Estimates, from a fitted model

For each compound: ML-estimated bulk modulus B [GPa]; ML-estimated thermal conductivity [W m⁻¹ K⁻¹]
Mn₃Al₂(GeO₄)₃, 172 3.92
Tb2Pt2O7, 214 5.5
Hf₃VCr₈, 158 16.0
K₄Co₂O₅, 41.3 2.57
IrPb₂, 98 12.0
Cs₄IrO₄, 28.3 0.86
Pr₃Sn₈, 55 17.3
orthorhombic SrDy₂MnO₅ (space group Pnma), 131 1.93